# Surrogate-model predictions for known or invented materials (not calculations)

Calculations on Ca4AuSn3 [P4/mmm] with ML-r2SCAN meta-GGA yield an unscreened plasma frequency ω_p from the r²SCAN functional of 5.4 eV.
With ML-r²SCAN, from the Fermi surface, we obtain for BeW2B2 [P4/mbm] a direction-averaged plasma frequency of 4.9 eV.
Calculations on In2ZnRh9 [P4/mmm] with ML-r2SCAN meta-GGA yield a ħω_p of 4.6 eV.
With ML-r2SCAN meta-GGA, we obtain for PtPd2Sn2CoBa2 [I4mm] a ħω_p of 2.9 eV.
With ML-r2SCAN meta-GGA, we obtain for Tm2AlCo2Si6Ni2 [R32] a ħω_p of 3.6 eV.
With ML-r²SCAN+rVV10, we obtain for RhSc4Te2Se [P2/m] a ħω_p of 2.7 eV.
Calculations on Mg3IrSn2 [Immm] with ML-r2SCAN meta-GGA yield a ħω_p of 5.1 eV.
With ML-r2SCAN meta-GGA, we obtain for CdNaAs [P-62m] a ħω_p of 0.5 eV.
Calculations on NbAu3 [P63/mmc] with ML-r2SCAN meta-GGA yield a ħω_p of 3.7 eV.
Calculations on PtYbGe [Pnma] with ML-r2SCAN meta-GGA yield a ħω_p of 3.1 eV.
Calculations on Ir7Co [Fm-3m] with ML-r2SCAN meta-GGA yield a ħω_p of 7.2 eV.
With ML-r2SCAN meta-GGA, we obtain for Mg2ZrNb10Ge3Au3N4 [Cmmm] a ħω_p of 2.7 eV.